Machine-learning estimates, not calculations

Compound  Method  Remark  Work of separation W_sep [J/m2]
tetragonal AcOBr (001)/cubic SrZrO₃ (100)  estimated r2SCAN+rVV10  -  0.37
hexagonal NdGa₂ (10-11)/MoSi2-type OsAl₂ (110)  estimated r2SCAN+rVV10  this method failed a lab check: work of separation  2.69
hexagonal Ti₂InN (10-10)/tetragonal SnO₂ (110)  estimated r2SCAN+rVV10  this method failed a lab check: work of separation  2.08
orthorhombic ZrTe₅ (010)/orthorhombic Pd₃Te₂ (021)  estimated r2SCAN+rVV10  -  0.65
β-Mo₂N (100)/tetragonal BaNb₄O₆ (100)  estimated r2SCAN+rVV10  -  4.51
Pm-3m ScRh3(100) on P-43m Cu3VS4(100)  estimated r2SCAN+rVV10  this method failed a lab check: work of separation  2.13
orthorhombic YGe (010)/cubic Laves phase PrPt₂ (110)  estimated r2SCAN+rVV10  -  2.92
Pm-3m TbMg(110) on R-3m SmSI(0001)  estimated r2SCAN+rVV10  this method failed a lab check: work of separation  0.73
I41md NbP(103) on Cmcm Nb2B3(010)  estimated r2SCAN+rVV10  -  4.25
tetragonal Ir₃Si (001)/rutile IrO₂ (110)  estimated r2SCAN+rVV10  -  2.71
hexagonal TiSe (10-10)/orthorhombic CaTi₂O₄ (001)  estimated r2SCAN+rVV10  -  1.02
fluorite-type PtIn₂ (110)/cubic YZn (100)  estimated r2SCAN+rVV10  -  2.5
monoclinic MgWO₄ (010)/cubic CsPbF₃ (110)  estimated r2SCAN+rVV10  -  0.74
fcc Rh (100)/L12 ThRh₃ (100)  estimated r2SCAN+rVV10  -  4.71
fluorite-type NiSi₂ (111)/monoclinic NbTe₂ (20-1)  estimated r2SCAN+rVV10  -  0.81
P63/mmc WSe2(0001) on P2/c InNbO4(010)  estimated r2SCAN+rVV10  -  0.37
Pm-3m MgAu(111) on P6/mmm YSi2(10-11)  estimated r2SCAN+rVV10  -  1.71
cubic CoSi (111)/α-W (100)  estimated r2SCAN+rVV10  -  5.32
Fm-3m Al(111) on P63/mmc Nb2AlC(10-10)  estimated r2SCAN+rVV10  -  2.2
Pm-3m TiRu(100) on I-42d CuInS2(110)  estimated r2SCAN+rVV10  this method failed a lab check: work of separation  2.56
rhombohedral Ba₂BiSbO₆ (01-12)/hexagonal LaSeF (10-10)  estimated r2SCAN+rVV10  -  0.8
film of Cu (111) on ReB₂ (11−20)  estimated r2SCAN+rVV10  this method has passed no lab check, and failed one on pairs that react  3.88
Fm-3m HfN(100) on Imm2 Cu2GeTe3(010)  estimated r2SCAN+rVV10  -  1.07
cubic NbC (100)/orthorhombic BiTi₈O₇ (010)  estimated r2SCAN+rVV10  -  2.04